Machine-learning estimates, not calculations

{"formula": "tetragonal MoO2(100) grown on rhombohedral Bi3Se4(0001)", "xc": "ML-r2SCAN+rVV10", "work of separation [J/m²]": 0.3}
{"formula": "trigonal CaI2(0001) grown on rhombohedral LaCuO2(01-12)", "xc": "ML-r2SCAN+rVV10", "work of separation [J/m²]": 0.3}
{"formula": "NiAl(110) coating on NaF(110) (rock salt structure)", "xc": "ML-r2SCAN+rVV10", "remark": "this method failed a lab check: a work of adhesion's change between two substrates", "work of separation [J/m²]": 0.7}
{"formula": "I4/mcm Pt3Ge(101) on P-62m Pd2Si(0001)", "xc": "ML-r2SCAN+rVV10", "work of separation [J/m²]": 3.2}